Surrogate-model predictions

tetragonal ZnSnAs₂(110) with an orthorhombic LaYO₃(001) overlayer by ML-r2SCAN+rVV10 → work of separation (WoS) 1.1 J/m^2
P63/mmc TaS2(0001) on P63/mmc Nd(0001) by ML-r2SCAN+rVV10 → work of separation (WoS) 2.5 J/m^2
Cmc21 Si2N2O(100) on I4122 CdAs2(110) by ML-r2SCAN+rVV10 → work of separation (WoS) 1.6 J/m^2
tetragonal Ga₂Te₅(100) with a cubic MgPd(110) overlayer by ML-r2SCAN+rVV10 (remark: this method failed a lab check: work of separation) → work of separation (WoS) 1.2 J/m^2
rhombohedral RbErS₂(0001) with a fcc Al(100) overlayer by ML-r2SCAN+rVV10 (remark: this method failed a lab check: work of separation) → work of separation (WoS) 0.2 J/m^2
palmierite-type Ba₃V₂O₈(011̄5) with an orthorhombic Zr₃AlN(010) overlayer by ML-r2SCAN+rVV10 (remark: this method failed a lab check: work of separation) → work of separation (WoS) 1.8 J/m^2
tetragonal CuMnAs(001) with a tetragonal Nb₃Si₂(111) overlayer by ML-r2SCAN+rVV10 → work of separation (WoS) 3.5 J/m^2
TaN(101̄0) (P6̄m2) with a cubic HfN(100) overlayer by ML-r2SCAN+rVV10 → work of separation (WoS) 2.6 J/m^2
P63/mmc Ta2GaC(0001) on P63/mmc Lu(10-10) by ML-r2SCAN+rVV10 → work of separation (WoS) 4 J/m^2
orthorhombic Ag₃PS₄(010) with a tetragonal CaMoO₄(112) overlayer by ML-r2SCAN+rVV10 → work of separation (WoS) 0.5 J/m^2
monoclinic BaBiO₃(111) with an orthorhombic Sb₂S₃(100) overlayer by ML-r2SCAN+rVV10 → work of separation (WoS) 0.6 J/m^2
hexagonal LaCu₂(0001) with a cubic Nb₃Pt(100) overlayer by ML-r2SCAN+rVV10 → work of separation (WoS) 3.8 J/m^2
cubic CuCl(111)A with a cubic C(111) overlayer by ML-r2SCAN+rVV10 → work of separation (WoS) 1.1 J/m^2
orthorhombic CaAg(001) with an orthorhombic HfSi₂(001) overlayer by ML-r2SCAN+rVV10 → work of separation (WoS) 1.8 J/m^2
R-3m SrSn2As2(0001) on Fm-3m Cs2ZrCl6(110) by ML-r2SCAN+rVV10 (remark: this method failed a lab check: work of separation) → work of separation (WoS) 0.2 J/m^2
orthorhombic ZrGe₂(021) with an orthorhombic Pd₃B(001) overlayer by ML-r2SCAN+rVV10 → work of separation (WoS) 2.5 J/m^2
cubic ZrB₁₂(111) with a cubic MgPd(100) overlayer by ML-r2SCAN+rVV10 → work of separation (WoS) 3.4 J/m^2
P63/mmc Co(10-10) on Cmcm CsCuO(110) by ML-r2SCAN+rVV10 (remark: this method failed a lab check: work of separation) → work of separation (WoS) 0.5 J/m^2
B-ended ZrB₂(0001) (aluminium diboride type)/Sr(111) interface by ML-r2SCAN+rVV10 (remark: this method has passed no lab check, and failed one on pairs that react) → interfacial cleavage energy 3.3 J/m^2
cubic Cu₃Au(100) with a fcc Pb(100) overlayer by ML-r2SCAN+rVV10 → work of separation (WoS) 2 J/m^2
hexagonal WN(101̄0) with a cubic TiC(100) overlayer by ML-r2SCAN+rVV10 → work of separation (WoS) 1 J/m^2
orthorhombic CaSO₄(001) with a zircon-type TbVO₄(100) overlayer by ML-r2SCAN+rVV10 → work of separation (WoS) 0.9 J/m^2
Fddd TiSi2(010) on I4/m Ta4N5(100) by ML-r2SCAN+rVV10 → work of separation (WoS) 2.7 J/m^2
P21/m MoTe2(001) on P63/mmc Tm(10-11) by ML-r2SCAN+rVV10 → work of separation (WoS) 2.2 J/m^2
R-3m LiPb(10-11) on R-3m B(01-12) by ML-r2SCAN+rVV10 (remark: this method failed a lab check: work of separation) → work of separation (WoS) 2.4 J/m^2
C15 MgCu₂(100) with a bcc Li(100) overlayer by ML-r2SCAN+rVV10 → work of separation (WoS) 2.1 J/m^2
CaO(001) (rock salt type)/Cd(0001) interface by ML-r2SCAN+rVV10 (remark: this method failed a lab check: a work of adhesion's change between two substrates) → interfacial cleavage energy 0.6 J/m^2
Pm-3m ScAl3(111) on Pm-3m SrHg(110) by ML-r2SCAN+rVV10 → work of separation (WoS) 1.6 J/m^2
cubic La(100) with a tetragonal MoO₂(101) overlayer by ML-r2SCAN+rVV10 → work of separation (WoS) 3.4 J/m^2
Ta-ended Ta₂AlC(0001) (211 MAX type)/Ir(111) interface by ML-r2SCAN+rVV10 (remark: this method has passed no lab check, and failed one on pairs that react) → interfacial cleavage energy 6.3 J/m^2
cubic Ca(100) with a bcc W(111) overlayer by ML-r2SCAN+rVV10 → work of separation (WoS) 2.5 J/m^2
Sr-ended SrZrO₃(010) (orthorhombic perovskite type)/Cu(001) interface by ML-r2SCAN+rVV10 (remark: this method failed a lab check: a work of adhesion's change between two substrates) → interfacial cleavage energy 1 J/m^2